Surrogate-model predictions

1. ordered Hf<sub>0.5</sub>Zr<sub>0.5</sub>O<sub>2</sub> (space group Pc), H interstitial paired with a Se dopant on an O site (H<sub>i</sub>–Se<sub>O</sub>), chemically ordered alloy: surrogate HSE06 binding energy (positive if they attract) (Se_O(+2) + H_i(+1) → Se_O–H_i(+3)) -0.02 eV
2. disilicon dinitride oxide (space group Cmc2<sub>1</sub>), Cl interstitial paired with an Al dopant on a Si site (Cl<sub>i</sub>–Al<sub>Si</sub>): ML-predicted HSE06 binding energy (positive if they attract) (Al_Si(-1) + Cl_i(+1) → Al_Si–Cl_i(0)) 1.46 eV
3. beta-silicon carbide, Nb dopant on a C site paired with a Be dopant on a Si site (Nb<sub>C</sub>–Be<sub>Si</sub>): surrogate HSE06 binding energy (positive if they attract) (Fermi level at the conduction band's bottom) 2.39 eV
4. hexagonal lanthanum oxide, B dopant on a La site paired with an Al dopant on a La site (B<sub>La</sub>–Al<sub>La</sub>): ML-HSE06 binding energy (positive if they attract) (Fermi level at mid-gap) 0.35 eV
5. hafnium oxide (space group Pca2<sub>1</sub>), F interstitial paired with an In dopant on a Hf site (F<sub>i</sub>–In<sub>Hf</sub>): ML-estimated HSE06 binding energy (positive if they attract) (between neutral defects) 0.96 eV
6. α-Al2O3 (space group R-3c), Ga on O's site next to Se on O's site: surrogate HSE06 binding energy (positive if they attract) (Ga_O(+3) + Se_O(0) → Ga_O–Se_O(+3)) 1.27 eV
7. α-quartz silica (space group P3<sub>2</sub>21), Cr interstitial paired with a missing Si atom (Cr<sub>i</sub>–v<sub>Si</sub>): ML-predicted HSE06 binding energy (positive if they attract) (v_Si(-1) + Cr_i(+1) → v_Si–Cr_i(0)) 6.51 eV
8. baddeleyite (zirconia), O self-interstitial paired with a P dopant on a Zr site (O<sub>i</sub>–P<sub>Zr</sub>): estimated HSE06 binding energy (positive if they attract) (P_Zr(+1) + O_i(+2) → P_Zr–O_i(+3)) 0.4 eV
9. beta-Ga2O3 (space group C2/m), interstitial Ga next to interstitial N: ML-HSE06 (remark: shallow levels aren't counted) transition level above valence band (+2/0) 4.09 eV
10. gallium nitride, Nb dopant on a Ga site paired with a Mg dopant on a Ga site (Nb<sub>Ga</sub>–Mg<sub>Ga</sub>): ML-HSE06 (remark: shallow levels aren't counted) transition level above valence band (+1/0) 2.54 eV
11. silicon, vanadium interstitial paired with substitutional Te: ML-predicted HSE06 binding energy (positive if they attract) (Te_Si(+1) + vanadium_i(+1) → Te_Si–vanadium_i(+2)) 0.34 eV
12. LaAlO3 (space group R-3c), Cr migration by the interstitial mechanism, rhombohedral, charge +4: ML-estimated HSE06 migration barrier 2.24 eV